Output of a DFT surrogate for materials that may not exist (not calculations):

ML-r2SCAN meta-GGA run on Ni6GeB2 (Immm, #71) finished: interband ε2 (5 eV) = 8.13